Approximate values: calculated results with some random noise added.

When beryllium incorporated on the gallium sublattice adjacent to tellurium incorporated on the antimony sublattice in gallium antimonide is treated with approximate HSE06, the binding energy of the complex (neutral pair from neutral constituents, positive = bound) is about 0.9 eV.
The change in n-type Schottky barrier height for Se for Si in plane 3 (site 5, with 4 Si as neighbours) at a contact of amorphous Ti0.50Si0.50 on Si, wide sample 7, according to approximate HSE06 + SOC, is about -0.2 eV.
Result for zirconium incorporated on the lanthanum sublattice adjacent to the oxygen vacancy in hexagonal lanthana, approximate HSE06 level, (-3/-2) level's depth below the conduction band minimum: 0.37 eV.
Modelling diffusion of oxygen-site fluorine via oxygen vacancies in lithium tantalate (R3c, no. 161, rhombohedral, triply positive) (remark: The guest and the vacancy have formal charges of one sign, so they may repel, and be kept together only by the definition) with approximate r2SCAN, one finds that the 3D migration barrier is 1.35 eV.
